Properties predicted by machine learning for known or invented materials (not first-principles results)

formula & symmetry & case & theory & result \\
\hline
YbTiZn4(001) surface & P4mm, No. 99 & - & ML-RPBE & adsorption energy of N by RPBE -0.9 eV \\
Ca2Hg(103) surface & Pnma, No. 62 & - & an ML model of the study of adsorption in HSE06 (starting from r2SCAN's structures) & adsorption energy of CO by HSE06 -1.1 eV \\
UAu7Zn2 & C2/m & (010) surface & ML-RPBE & adsorption energy of S by RPBE -0.8 eV \\
Ag2CdSnSe2Te2(11-1) surface & P2/m, No. 10 & - & ML-RPBE & adsorption energy of CO by RPBE -0.2 eV \\
MnCo10Al9(210) surface & I4/m, No. 87 & - & ML-RPBE & adsorption energy of N by RPBE -0.7 eV \\
Co2NiPd2 & Immm & (001) surface & an ML model of the study of adsorption in HSE06 (starting from r2SCAN's structures) & adsorption energy of CO by HSE06 -1.3 eV \\
ScGaAs(10-12) surface & P6_3/mmc, No. 194 & - & ML-r2SCAN & adsorption energy of C by r2SCAN 3.0 eV \\
InZr2SrSe2(0001) surface & P6_3/mmc, No. 194 & - & ML-RPBE & adsorption energy of H by RPBE -0.8 eV \\
Ta4VSe4(001) surface & P-42m, No. 111 & - & ML-RPBE & adsorption energy of O by RPBE 1.0 eV \\
SiFe3 & Fm-3m & (110) surface & ML-BEEF-vdW, on RPBE's structures & adsorption energy of N by BEEF-vdW -0.8 eV \\
UZr2C3(001) surface & C2/m, No. 12 & - & ML-RPBE & adsorption energy of H by RPBE -0.7 eV \\
Sc2SnO & P3121 & (10-11) surface & ML-RPBE & adsorption energy of OH by RPBE -2.0 eV \\
Fe10Ge6SbPt7 & P2 & (111) surface & ML-RPBE & adsorption energy of N by RPBE 0.2 eV \\
SnN2(0001) surface & P-6m2, No. 187 & - & ML-RPBE & adsorption energy of H by RPBE -0.6 eV \\
Tm4Ta3V3Ge10(001) surface & P-4, No. 81 & - & an ML model of the study of adsorption in HSE06+D4 (starting from r2SCAN's structures) & adsorption energy of H by HSE06+D4 -0.8 eV \\
Y2Rh12P7(0001) surface & P-3, No. 147 & - & an ML model of the study of adsorption in HSE06+D4 (starting from r2SCAN's structures) & adsorption energy of HCOO by HSE06+D4 -2.6 eV \\
ordered Hf0.75Ti0.25C(321) surface & Pm-3m, No. 221 & - & ML-RPBE & adsorption energy of CO by RPBE -1.4 eV \\
ScZr2C3 & Pnma & (010) surface & ML-RPBE & adsorption energy of CH3 by RPBE 0.0 eV \\
Ni12In7Ga4(001) surface & C2/m, No. 12 & - & ML-RPBE & adsorption energy of COOH by RPBE -0.6 eV \\
CuPdO2 & P2/m & (001) surface & ML-RPBE & adsorption energy of N by RPBE 1.7 eV \\
Sr2InVO6(111) surface & Fm-3m, No. 225 & - & an ML model of the study of adsorption in HSE06+D4 (starting from r2SCAN's structures) & adsorption energy of F by HSE06+D4 -0.3 eV \\
K4Zr3PdF24 & P1 & (1-10) surface & ML-RPBE & adsorption energy of H by RPBE -1.7 eV \\
P8Au2Sb(110) surface & C2/m, No. 12 & - & ML-RPBE & adsorption energy of OH by RPBE -0.2 eV \\
Lu2ScTcC4 & Immm & (112) surface & ML-r2SCAN & adsorption energy of CO by r2SCAN -2.2 eV \\
BiSnSbO6 & P-31c & (0001) surface & an ML model of the study of adsorption in HSE06 (starting from r2SCAN's structures) & adsorption energy of H by HSE06 0.4 eV \\
Ce3Rh3Cu & Cmcm & (021) surface & ML-r2SCAN & adsorption energy of NH3 by r2SCAN -0.8 eV \\
TaRhIrPd(001) surface & Pmmm, No. 47 & - & ML-BEEF-vdW, on RPBE's structures & adsorption energy of N by BEEF-vdW -0.6 eV \\
Ti5MoPt6 & Immm & (123) surface & ML-RPBE & adsorption energy of OH by RPBE -1.5 eV \\
NaRh2O4(100) surface & Fd-3m, No. 227 & - & an ML model of the study of adsorption in HSE06 (starting from r2SCAN+rVV10's structures) & adsorption energy of H by HSE06 -1.4 eV \\
Cr2WIn(100) surface & P4/mmm, No. 123 & - & an ML model of the study of adsorption in HSE06 (starting from r2SCAN's structures) & adsorption energy of OH by HSE06 -1.3 eV \\
CoAlGe(001) surface & P4/nmm, No. 129 & - & an ML model of the study of adsorption in HSE06+D4 (starting from r2SCAN's structures) & adsorption energy of S by HSE06+D4 -1.1 eV \\
ZrCrP(301) surface & Pnma, No. 62 & - & ML-RPBE & adsorption energy of C by RPBE 1.3 eV \\